Estimated by a model fitted to DFT

With estimated HSE06, we obtain for the nearest-neighbour configuration of one Fe atom in an interstitial position and the Si_Al substitutional defect in wurtzite AlN (P63mc) a defect-pair binding energy for Si_Al(-1) + Fe_i(0) → Si_Al–Fe_i(-1) of 1.2 eV.
Calculations on a complex of Mo on the Sc site and P in place of one Sc atom in C-type Sc2O3 with ML-HSE06 (remark: shallow levels aren't counted) yield a 0/-1 level relative to the VBM of 4.67 eV.
Calculations on the 1NN complex of the Co interstitial with an extra O atom between lattice sites in HfO2 (Pca21) with surrogate HSE06 (remark: shallow levels aren't counted) yield a (-1/-2) level measured from the valence band maximum of 4.65 eV.
With ML-predicted r2SCAN, we obtain for interstitial Ta in charge state +1 in Al2O3 (C2/m) (θ-phase) a rate-limiting migration barrier of 0.93 eV.